Machine-learning estimates, not calculations

Within ML-r2SCAN+rVV10, the MoN(10-10)/Co2MnGa(110) interface is found to have a work of separation (WoS) of 3.6 J/m^2.
Within ML-r2SCAN+rVV10, the rhombohedral InSe(0001)/Ba2ZnSb2(011) interface is found to have a work of separation (WoS) of 0.3 J/m^2.
Within ML-r2SCAN+rVV10, the NdSe(100)/FeSi(100) interface (remark: this method failed a lab check: work of separation) is found to have a work of separation (WoS) of 2.7 J/m^2.
the Ti2C(111)/rhombohedral InSe(0001) interface was studied in ML-r2SCAN+rVV10 (remark: this method failed a lab check: work of separation), where its work of separation (WoS) equals 2.7 J/m^2.
the PaN(100)/Ir3Si(001) interface was studied in ML-r2SCAN+rVV10, where its work of separation (WoS) equals 4.5 J/m^2.
Within ML-r2SCAN+rVV10, the Mn2Au(001)/Na2S(111) interface (remark: this method failed a lab check: work of separation) is found to have a work of separation (WoS) of 0.7 J/m^2.
Within ML-r2SCAN+rVV10, the NiB(111)/TiGe2(111) interface is found to have a work of separation (WoS) of 2.1 J/m^2.
the ZrIr3(100)/Bi2O2Se(112) interface was studied in ML-r2SCAN+rVV10 (remark: this method failed a lab check: work of separation), where its work of separation (WoS) equals 2.4 J/m^2.
the BaCl2(001)/ScTaO4(010) interface was studied in ML-r2SCAN+rVV10, where its work of separation (WoS) equals 0.6 J/m^2.
Within ML-r2SCAN+rVV10, Fm-3m Rb2O(111) on P63/mmc LaSeF(0001) is found to have a work of separation (WoS) of 1.5 J/m^2.
Within ML-r2SCAN+rVV10, P-4m2 Ga2AsP(112) [zincblende (110)] on Pnma GdScO3(100) is found to have a work of separation (WoS) of 1.5 J/m^2.
Within ML-r2SCAN+rVV10, the HfGe2(010)/HfSi2(001) interface is found to have a work of separation (WoS) of 2.7 J/m^2.